Estimates, from a fitted model

For each compound: ML-estimated bulk modulus [GPa]; ML-estimated Debye temperature [K]; ML-estimated melting point [kelvin]
K₂SCl₆ (No. 225) 17.1 200 746
CaRu 75 260 1352
SmB2Si2 128 540 1846
Ca0.25Sr0.75H2O2 35.1 360 970
PbVTe₃ 35.9 140 1048
RuRhP 229 350 1642
ScRhSn 126 310 1738
Ni2Mo3C 312 490 1847
CdPdO₂ 138 320 1482
ZrAsOF₇ 23.0 270 652
germanium monoxide (GeO) 39.6 380 1023
Li₄Si₂₃ 86 580 1166
Lu₀.₉Cu₄.₅Fe₁.₅Sn₆ (No. 191) 97 280 1053
Tl₁.₃Cd₀.₇Mn₂O₇ 180 380 1367
Na₀.₈Ag₀.₂F 51 380 961
Nb₀.₀₁₀₁Ti₁.₀₀₄₈S₂ 45.2 330 1455
La₃NbC₄ 110 360 2288
Tb₂Mn₂Fe₃Si₄ 125 440 1667
HfS 154 340 2474
LiPrO₂ 109 410 1865
YPd 92 240 1695
Sm₂Pb₂O₇ 163 380 1834
KPr₂Ag₃Se₅ 46.1 200 1298
Zn₂RhF₇ 85 360 1083